{"formula": "Pm-3m LaCd(100) on P4/nmm WO3(001)", "xc": "ML-r²SCAN+rVV10", "remark": "this method failed a lab check", "work of separation (WoS) [J m-2]": 3.96}
{"formula": "orthorhombic Co2Si(100) on an α-Ti3SiC2(0001) substrate", "xc": "ML-r²SCAN+rVV10", "remark": "this method failed a lab check", "work of separation (WoS) [J m-2]": 5.54}
{"formula": "tetragonal InGaSb2(001) [zincblende (100)] on a post-perovskite CaPtO3(110) substrate", "xc": "ML-r²SCAN+rVV10", "remark": "this method failed a lab check", "work of separation (WoS) [J m-2]": 2.06}
{"formula": "cubic ScSe(100) on a chalcopyrite CuBS2(110) substrate", "xc": "ML-r²SCAN+rVV10", "remark": "this method failed a lab check", "work of separation (WoS) [J m-2]": 0.70}
{"formula": "marcasite-type OsSb2(110) on a monoclinic HfO2(111) substrate", "xc": "ML-r²SCAN+rVV10", "remark": "this method failed a lab check", "work of separation (WoS) [J m-2]": 0.59}
{"formula": "tetragonal MoSi2(110) on an orthorhombic TiSi(110) substrate, lattice match 3", "xc": "ML-r²SCAN+rVV10", "remark": "this method failed a lab check", "work of separation (WoS) [J m-2]": 3.04}
{"formula": "tetragonal Nb3Si2(100) on a PbFCl-type LaSF(001) substrate", "xc": "ML-r²SCAN+rVV10", "remark": "this method failed a lab check", "work of separation (WoS) [J m-2]": 1.60}
{"formula": "rhombohedral Ni3S2(10-11) on a delafossite PtCoO2(01-12) substrate", "xc": "ML-r²SCAN+rVV10", "remark": "this method failed a lab check", "work of separation (WoS) [J m-2]": 1.45}